Calculated results with some random noise added

compound  case  functional  pair binding energy (La_Hf(-1) + Nb_Hf(+1) → La_Hf–Nb_Hf(0)) [eV]
monoclinic HfO2  Nb in place of one Hf atom beside a La_Hf substitution  approximate HSE06  0.18